Surrogate-model predictions for real and hypothetical materials.

Task: estimate the ML-hybrid DFT (HSE06) result for the (100) BaFe(SeO3)2 surface [Pna2_1] (from the bulk band edges).
Answer: VBM depth below vacuum 5.52 eV

Q: What does ML-hybrid DFT (HSE06) give for the (100) surface of yttrium sulfide (Y2S3) [Pnma] (from the bulk band edges)?
A: The VBM depth below vacuum is 6.46 eV.